ML-DFT-HSE06 gives YNbO4 [Amm2] an estimated energy gap of 4.27 eV. ML-DFT-r2SCAN predicts that Tb2Nb4In2GaSb9 [Cmmm] has a bulk modulus K of 90 GPa. ML-DFT-r2SCAN predicts that Ti6NbMn2 [C2/m] has a ΔEf of 0.00 eV/atom. ML-DFT-r2SCAN gives Zn3Cu4Ba2(100) surface [C2/m, #12] an electron work function of 2.66 eV. ML-DFT-r2SCAN gives ZrInGe2Rh4 [Imm2, #44] a mean linear CTE at 300 K of 9.8 ×10⁻⁶ K⁻¹. ML-r2SCAN+rVV10 predicts that EuRbS2 [R-3m, #166] has a G of 23.4 GPa. ML-r2SCAN+rVV10 gives amorphous Al-Sr-P-O (cation ratio Al:Sr:P = 80:15:5) (remark: a learned potential made the glass) a density of 3.25 g/cm³. ML-DFT-r2SCAN predicts that amorphous SiO2/HfO2 with an oxide layer of 50% Pb and 50% Th (remark: a learned potential made the glass; this method failed a lab check; the HfO2 is largely crystalline) has a Vt shift of -0.616 V. ML-r2SCAN+rVV10 gives amorphous niobium lanthanum silicon oxide (Nb0.53La0.35Si0.12O2.09) (remark: a learned potential made the glass) a formation energy per atom of -3.22 eV/atom. ML-r2SCAN+U gives WInO4 [P2_1/c, #14] (remark: without LO-TO splitting) a highest-frequency Γ mode without LO–TO splitting of 829 1/cm. ML-r2SCAN+U gives Co2Ac3SrO9 [P-3m1, #164] an intraband plasma frequency of 1.42 eV. ML-DFT-r2SCAN predicts that YMn4As2 [P42/mnm] has a bulk modulus K of 76 GPa. ML-r2SCAN with HSE06 band edges gives AlN(000-1) covered by TiFe (remark: this method failed a lab check) a barrier height ΦBn of 2.31 eV. ML-r2SCAN+rVV10 with HSE06 band edges predicts that a Tl antisite on the Ba site (Tl_{Ba}) in BaTlAsS4 [P2_1, #4] (optimal growth conditions for forming the defect) (remark: further charges may be stable) has a formation energy (EF = Eg/2) of 0.19 eV. ML-DFT-r2SCAN predicts that V4AlAsC2(10-10) surface [P-3m1, #164] has an electron work function of 4.25 eV. ML-DFT-r2SCAN gives IrMg7 [R-3m, #166] an estimated energy gap of 0.00 eV. ML-r2SCAN+rVV10 with HSE06 band edges gives Pnma SrZrO3(010)/Fm-3m AgCl(100) an Ev(SrZrO3) - Ev(AgCl) of -1.31 eV. ML-DFT-r2SCAN predicts that MgSr2AsP(310) surface [Cmc2_1, #36] has a VBM depth below vacuum of 3.44 eV. ML-DFT-r2SCAN predicts that Sc2LuNdO6(010) surface [Pmn2_1, #31] has a surface energy γ of 1.43 J m-2. ML-r2SCAN+rVV10 gives P63/mmc Er(0001) on Cmcm Fe3Al2Si4(001) (remark: this method failed a lab check) an ideal work of separation of 3.73 J m-2. ML-r2SCAN+rVV10 gives In2Ce(10-11) surface [P6/mmm, #191] a surface energy γ of 0.95 J m-2. an ML model of a learned potential gives amorphous S-Ge-Si (24 at.% Ge and 16 at.% Si, balance S) a density of 2.45 g/cm³. ML-DFT-r2SCAN gives amorphous Co-B-Y (21 at.% B and 5 at.% Y, balance Co) (remark: a learned potential made the glass) a density of 7.93 g/cm³. ML-DFT-r2SCAN gives GaY2Cu3O6 [P6_322, #182] a bulk modulus K of 137 GPa. ML-r2SCAN+rVV10 predicts that the TaS2–1L α-In2Se3 (octahedral In down) interface has an energy per unit area to separate the interface into unrelaxed slabs of 0.26 J m-2. ML-DFT-r2SCAN predicts that an isolated Sn solute atom in Ag has a solution energy relative to the elemental solute of 0.04 eV. ML-DFT-r2SCAN gives a neutral O vacancy in HfAs2O7 [P21] (O-rich) an E_f of 2.36 eV. ML-DFT-r2SCAN gives GaSb(110) covered by MoAl5 an interfacial energy per unit area (γ_int) of 1.12 J m-2. ML-HSE06 with spin–orbit coupling predicts that the GaP/In0.8125Al0.1875P heterojunction on In0.125Ga0.875P(110) (remark: this method failed a lab check) has an Ev(GaP) - Ev(In0.8125Al0.1875P) of -0.25 eV. ML-r2SCAN, quasi-harmonic to first order gives IrSn3Co2Ba2 [P6_3/mmc, #194] an average linear CTE at 300 K (r2SCAN) of 13.3 ×10⁻⁶ K⁻¹. ML-DFT-r2SCAN predicts that the neutral O vacancy (V_{O}) in Ta7Cu3O19 [P6_3/m, #176] (under oxygen-rich conditions) has an E_f of 4.66 eV. ML-r2SCAN+rVV10 gives amorphous gallium zirconium oxide (Ga0.62Zr0.38O1.69) (remark: a learned potential made the glass) a density of 5.28 g/cm³.